Surrogate-model predictions

| crystal | symmetry | case | functional | result |
|---|---|---|---|---|
| HfZrO4 | Pc | Re_Hf-V_O pair, an ordered alloy | surrogate HSE06 | binding energy for E_F pinned at the host's own trapped hole's level -0.4 eV |
| silicon | - | single Pd atom replacing Si as a nearest neighbour of a single Mn interstitial | ML-predicted HSE06 | binding energy (positive if they attract) (Pd_Si(0) + Mn_i(+2) → Pd_Si–Mn_i(+2)) 0.93 eV |
| hexagonal BN | - | complex of vanadium in an interstitial position and gallium at the nitrogen position | ML-predicted HSE | binding energy of the complex (Fermi level at the conduction band minimum, energy cost of separating the pair) 2.23 eV |
| zinc-blende GaSb | - | Ag on Ga's site next to Sn on Ga's site | surrogate HSE06 | energy lowering upon pairing, Ag_Ga(-1) + Sn_Ga(+1) → Ag_Ga–Sn_Ga(0) 0.24 eV |
| hexagonal GaN | - | N interstitial beside a Ni atom occupying a Ga site | surrogate HSE06 | binding energy for Ni_Ga(-1) + N_i(-1) → Ni_Ga–N_i(-2) 0.22 eV |
| α-Al2O3 | - | complex of the K interstitial and In occupying one Al site at nearest-neighbour separation | ML-HSE06 | defect-pair binding energy for In_Al(-2) + K_i(+1) → In_Al–K_i(-1) 1.66 eV |
| HfO2 | Pca21 | Nb_Hf substitution next to a K_i interstitial | ML-HSE06 | binding energy (positive if they attract) (between neutral defects) 1.78 eV |
| hexagonal lanthanum oxide | No. 164 | Si replacing O adjacent to a vanadium interstitial defect | surrogate DFT-HSE06 | binding energy (positive if they attract) (Si_O(+4) + vanadium_i(+3) → Si_O–vanadium_i(+7)) -1.18 eV |
| InGaZnO4 | P2/m | F on O's site next to Fe on Ga's site, an ordered alloy | surrogate HSE06 | energy lowering upon pairing, F_O(+1) + Fe_Ga(0) → F_O–Fe_Ga(+1) 0.05 eV |
| diamond-cubic Ge | Fd-3m | Bi_Ge-F_Ge complex | surrogate HSE06 | binding energy evaluated at the valence band's top 0.65 eV |
| zinc-blende BAs | - | As on B's site next to In on B's site | ML-predicted HSE06 | binding energy associated with As_B(+2) + In_B(0) → As_B–In_B(+2) -0.05 eV |
| B4 ZnO | - | complex of an extra Zn atom between lattice sites and the Ca_Zn substitutional defect at nearest-neighbour separation | estimated HSE06 | binding energy (positive if they attract) (between neutral defects) 0.46 eV |